Crystal; Symmetry; System; Functional; Remark; Result
Cu(111) on Y2O3(110) (bixbyite structure); -; -; ML-r2SCAN+rVV10; this method failed a lab check; ideal work of separation 1.1 J m-2
amorphous SiO2/HfO2 with a mixed-oxide dipole layer (75% Ba, 25% Al); -; -; ML-r²SCAN; "a learned potential made the glass; this method failed a lab check; the HfO2 is largely crystalline"; threshold voltage shift -1.08 V
Sb2 Se9 Te2; Cc, no. 9; -; ML-r²SCAN; -; enthalpy of formation -0.1 eV/atom
Ge1 In1 Sb1 (105); Imm2, no. 44; -; ML-r2SCAN+rVV10; -; ionization potential (IP) 4.6 eV
TiAl(101)–NaF(001) interface; -; -; ML-r2SCAN+rVV10 with HSE06 band edges; -; Schottky barrier Φn 2.5 eV
amorphous Se-Si-Ga (13 at.% Si and 6 at.% Ga, balance Se); -; -; an ML model of a learned potential; -; density ρ 3.8 g/cc
ZnGa4Si3Sn; P3; (11-21) surface; an ML model of the study of adsorption in HSE06 (starting from r2SCAN's structures); -; HSE06 adsorption energy of H2O -0.6 eV
O6 Sr1 W1 Zr1; P-31c, no. 163; T/K = 300; ML-r²SCAN; -; isotopically pure κph 3 W/(m K)